Approximate values from a learned model for known or invented materials (not simulated directly)

* Y5ScN6 (C2/m), Cr on Sc's site: ML-r2SCAN with HSE06 band edges (remark: further charges may be stable) (0/-) level relative to the valence band maximum 1.0 eV
* Ca3(BO3)2 (R-3c, rhombohedral), B-site Si: ML-DD-RSH-CAM (remark: further charges may be stable) (0/-) level relative to the valence band maximum 5.4 eV
* Sr3CaPtO6 (R-3c), Ca on Pt's site: ML-HSE06 (remark: further charges may be stable) (0/-) level relative to the valence band maximum 0.5 eV
* InGa2N3 (Cmc21), Sn on In's site: ML-DD-RSH-CAM (remark: further charges may be stable) (0/-) level relative to the valence band maximum 2.9 eV
* AgCd2InS4 (Aem2, orthorhombic), Cd-on-In antisite defect: ML-r2SCAN+rVV10 with HSE06 band edges (remark: further charges may be stable) (0/-) level relative to the valence band maximum 0.2 eV
* ordered Ga0.75In0.25N (Cm, monoclinic), N vacancy defect: ML-DD-RSH-CAM (remark: further charges may be stable) (0/-) level relative to the valence band maximum 2.7 eV
* LaCuMgS3 (P21/m), Mg on Cu's site: ML-DD-RSH-CAM (remark: further charges may be stable) (0/-) level relative to the valence band maximum 2.5 eV
* BaZn2CdS6 (Pc, monoclinic), S-site C: ML-HSE06 (remark: further charges may be stable) (0/-) level relative to the valence band maximum 1.8 eV
* La5Sn3B4N13 (P213, cubic), N self-interstitial: ML-HSE06 (remark: further charges may be stable) (0/-) level relative to the valence band maximum 1.7 eV
* Sn3GeO8 (Immm), Al on Ge's site: ML-r2SCAN with HSE06 band edges (remark: further charges may be stable) (0/-) level relative to the valence band maximum 0.9 eV
* Ba2CaSi2O7 (P-421m, tetragonal), Ca-on-Ba antisite defect: ML-r2SCAN with HSE06 band edges (remark: further charges may be stable) (0/-) level relative to the valence band maximum 6.1 eV
* ScF3 (P1, triclinic), F vacancy defect: ML-HSE06 (remark: further charges may be stable) (0/-) level relative to the valence band maximum 8.2 eV
* Sn7PbO16 (Immm), In on Sn's site: ML-r2SCAN with HSE06 band edges (remark: further charges may be stable) (0/-) level relative to the valence band maximum 0.7 eV
* LiZn(CO3)(OH) (Pmn21, orthorhombic), O-site N: ML-r2SCAN with HSE06 band edges (remark: further charges may be stable) (0/-) level relative to the valence band maximum 3.0 eV
* Zn3InGaO6 (Cm), Mg on Zn's site: ML-r2SCAN with HSE06 band edges (remark: further charges may be stable) (0/-) level relative to the valence band maximum 3.4 eV
* ZnP2 (P21/c), Si on P's site: ML-DD-RSH-CAM (remark: further charges may be stable) (0/-) level relative to the valence band maximum 0.9 eV